# ML estimates for possibly hypothetical materials (not calculations)

Formula & Space group & Case & Method & Result \\
\hline
Tl2Ag2ThSe4 & C2/m & - & ML-r²SCAN & r2SCAN-BTE orientationally averaged lattice thermal conductivity at 300 K in the isotopically pure limit 0.4 W/(m·K) \\
O13 Se3 Sr5 & Ima2, #46 & at a temperature of 300 K & ML-r²SCAN & lattice contribution to thermal conductivity in the isotopically pure limit 1.0 W/(m·K) \\